CaMg2Be3S6 (Pna21) by ML-r2SCAN → crystal binding energy relative to isolated atoms 4.38 eV atom⁻¹
LaAuGa (F222) by ML-r2SCAN → crystal binding energy relative to isolated atoms 4.27 eV atom⁻¹
monoclinic Au$_2$GaGe$_3$In$_2$ (Cm) by ML-r2SCAN → crystal binding energy relative to isolated atoms 3.24 eV atom⁻¹
tetragonal CsGe$_3$Rh$_4$ (P4/nmm) by ML-r²SCAN+rVV10 → crystal binding energy relative to isolated atoms 4.98 eV atom⁻¹
orthorhombic AuZr$_2$ (Pnma) by ML-r2SCAN → crystal binding energy relative to isolated atoms 5.37 eV atom⁻¹
LiInW4Si7N16 (P312) by ML-r2SCAN → crystal binding energy relative to isolated atoms 6.04 eV atom⁻¹
triclinic As$_4$La$_3$ (P$\bar{1}$) by ML-r²SCAN+rVV10 → crystal binding energy relative to isolated atoms 5.02 eV atom⁻¹
Cu3As4S3Br3 (R3) by ML-r2SCAN → crystal binding energy relative to isolated atoms 3.05 eV atom⁻¹
C36H30Cl4O2P2Sb (P-1) by ML-r²SCAN+rVV10 → crystal binding energy relative to isolated atoms 5.04 eV atom⁻¹
monoclinic C$_3$Cr$_4$P$_3$V$_2$ (C2/c) by ML-r2SCAN → crystal binding energy relative to isolated atoms 5.11 eV atom⁻¹
tetragonal AlCuSe$_4$Sn (I$\bar{4}$) by ML-r2SCAN → crystal binding energy relative to isolated atoms 3.60 eV atom⁻¹
tetragonal Ga$_5$MnSb$_2$ (I4/mcm) by ML-r2SCAN → crystal binding energy relative to isolated atoms 2.81 eV atom⁻¹
rhombohedral O$_{15}$PSc$_7$Se (R$\bar{3}$) by ML-r²SCAN+rVV10 → crystal binding energy relative to isolated atoms 6.52 eV atom⁻¹
orthorhombic F$_4$Rb$_2$Sr (Fddd) by ML-r2SCAN → crystal binding energy relative to isolated atoms 4.36 eV atom⁻¹
trigonal CaPbS$_2$Se$_2$Sr$_2$ (P3m1) by ML-r²SCAN+rVV10 → crystal binding energy relative to isolated atoms 4.57 eV atom⁻¹
tetragonal Bi$_2$SrTb$_2$ (P4/mbm) by ML-r²SCAN+rVV10 → crystal binding energy relative to isolated atoms 4.12 eV atom⁻¹
Sr2Cu3ZnAs4 (P-4m2) by ML-r2SCAN → crystal binding energy relative to isolated atoms 3.43 eV atom⁻¹
monoclinic BiGaK (P2$_1$/m) by ML-r2SCAN → crystal binding energy relative to isolated atoms 2.35 eV atom⁻¹
YPdB (Pbca) by ML-r2SCAN → crystal binding energy relative to isolated atoms 5.52 eV atom⁻¹
monoclinic Cr$_2$NaO$_8$Rb$_3$ (C2/c) by ML-r2SCAN → crystal binding energy relative to isolated atoms 4.50 eV atom⁻¹
cubic AcP$_3$Sr$_3$ (P2$_1$3) by ML-r²SCAN+rVV10 → crystal binding energy relative to isolated atoms 4.34 eV atom⁻¹
CoB2 (Cmcm) by ML-r2SCAN → crystal binding energy relative to isolated atoms 5.76 eV atom⁻¹
monoclinic As$_2$Mg$_2$Ru$_2$Te$_5$ (P2$_1$/m) by ML-r2SCAN → crystal binding energy relative to isolated atoms 3.40 eV atom⁻¹
Zr7NbMo (R3) by ML-r2SCAN → crystal binding energy relative to isolated atoms 5.68 eV atom⁻¹